Q: What does ML-r²SCAN+rVV10 give for Zn2InPS2 (P-1)?
A: The shear modulus is 31 GPa.

Q: What does ML-r²SCAN+rVV10 give for neodymium aluminate (P-3m1)?
A: The shear modulus is 127 GPa.